Machine-learning estimates, not calculations

Calculations on the Co-O pair (Coᵢ–Oᵢ) in wurtzite GaN with estimated DFT-HSE06 yield a pair binding energy (positive if bound) for Coᵢ⁺¹ + Oᵢ⁰ -> (Coᵢ–Oᵢ)⁺¹ of 0.9 eV. Calculations on the Be-C pair (Be_Ga–Cᵢ) in beta-Ga₂O₃ (space group #12) with ML-predicted DFT-HSE06 yield a pair binding energy (positive if bound) for Fermi level in the middle of the gap of 2.04 eV. With ML-DFT-HSE06, we obtain for the Cl-Sb pair (Cl_O–Sb_Al) in α-Al₂O₃ a pair binding energy (positive if bound) for Fermi level in the middle of the gap of -0.6 eV. With ML-estimated DFT-HSE06, we obtain for the Lu-Zr pair (Lu_Si–Zr_Si) in O₄SiZr (space group #141) a pair binding energy (positive if bound) for Lu_Si⁺¹ + Zr_Si⁰ -> (Lu_Si–Zr_Si)⁺¹ of 0.37 eV.